Estimates, from a fitted model

ML-estimated volume per atom [Å³]
HgSb2H2Cl14: 26.8
CsCdB3S3N3: 20.3
Ga3OsO7: 10.41
CsH8C3O3N5: 10.83
NaLu3F10: 12.57
RbBaH3I2NF4 (No. 14): 19.58
H12C20Se2N4O2: 11.15
CNiRh3 (No. 221): 11.85
Li2CoC4O4: 13.40
Ta11Co2S8: 17.92
Sr7H5IO2: 21.6
Sr2MnO3: 15.06
Ca2ErWO6: 12.78
Ge9H10SO: 16.24
Rb4W2Br10O: 32.2
K7NbP4: 31.7
Cd7FeS6Cl5: 23.1
Im-3m Na0.3Sb0.7: 30.7
I3InK: 41.7
SrSm2S4: 24.5
Pr2Ti2Sb2O3: 18.57
Sr2NaBeB3O8: 11.58
Ba6Ce3I19: 42.4
H2I2BrN6Cl: 19.70